Values estimated by a neural network for real and hypothetical materials (not simulated directly).

ML-DFT-r2SCAN predicts that rhombohedral Tc5FeN3 in R3m, rhombohedral has a bulk elastic modulus of 325 GPa.